Estimates for ideal, clean interfaces

Calculations on hexagonal NbN (101̄0) with a TaSi₂ (0001) overlayer with ML-estimated r2SCAN+rVV10 yield a work of separation (WoS) of 2.84 J/m2.
With ML-estimated r2SCAN+rVV10, we obtain for SrTiO₃ (100) with a Fe (100) overlayer (remark: this method failed a lab check: work of separation) a work of separation (WoS) of 3.09 J/m2.
Calculations on SrCl₂ (111) with an YN (100) overlayer with ML-estimated r2SCAN+rVV10 yield a work of separation (WoS) of 0.23 J/m2.
With ML-estimated r2SCAN+rVV10, we obtain for Ba₂ZnN₂ (001) with a PbSe (100) overlayer a work of separation (WoS) of 1 J/m2.
With ML-estimated r2SCAN+rVV10, we obtain for PrAlO₃ (112̄0) with a NbRuSb (110) overlayer a work of separation (WoS) of 1.8 J/m2.
With ML-estimated r2SCAN+rVV10, we obtain for Ca₂Ga₂O₅ (110) with a Mg (0001) overlayer (remark: this method failed a lab check: work of separation) a work of separation (WoS) of 1.36 J/m2.
Calculations on Pbca ZnAs(010) on P42/mnm MgF2(100) with ML-estimated r2SCAN+rVV10 yield a work of separation (WoS) of 0.52 J/m2.
Calculations on Ti₃O (0001) with a HfB₂ (101̄1) overlayer with ML-estimated r2SCAN+rVV10 yield a work of separation (WoS) of 4.54 J/m2.
With ML-estimated r2SCAN+rVV10, we obtain for P4/mbm Nb3Si2(100) on P213 PtAl(100) a work of separation (WoS) of 3.32 J/m2.
With ML-estimated r2SCAN+rVV10, we obtain for TaRu (110) with a CrB₄ (100) overlayer a work of separation (WoS) of 6.3 J/m2.
Calculations on Cd (0001) on TiAl-terminated Ti₃AlC (001) (antiperovskite structure) with ML-estimated r2SCAN+rVV10 (remark: this method has passed no lab check, and failed one on pairs that react) yield an interfacial cleavage energy of 1.76 J/m2.
Calculations on CaHI (001) with a TaC (100) overlayer with ML-estimated r2SCAN+rVV10 (remark: this method failed a lab check: work of separation) yield a work of separation (WoS) of 0.36 J/m2.